Every entry in this file is a machine-learned estimate of what the listed functional would return, not a calculated or measured result. Some random noise has been added.

For gold(111) on K-ended potassium magnesium fluoride (001) with 7.4 atoms of O per square nanometre trapped beneath the film (remark: this method failed a lab check: a work of adhesion's change between two substrates), the relaxed film-substrate work of separation expected from ML-estimated r2SCAN+rVV10 is about 0.5 J/m^2.
In the ML-estimated HSE description of the (Pd_Ge + Cu_i) complex in zincblende SiGe (ordered alloy), the E_b (> 0 is attractive) for neutral defects is about 1.8 eV.
ML-estimated HSE | Ni on Si's site next to interstitial vanadium in zinc-blende SiGe (F-43m, an ordered alloy) | E_bind (isolated defects minus complex) for neutral pair from neutral constituents | 2.23 eV
What does ML-estimated r²SCAN give for the interfacial segregation energy of the Sb-on-Si substitution at the interface between CuAl (relaxed from COD 9017528) and silicon(001) (remark: an idealized interface)? -1.1 eV.
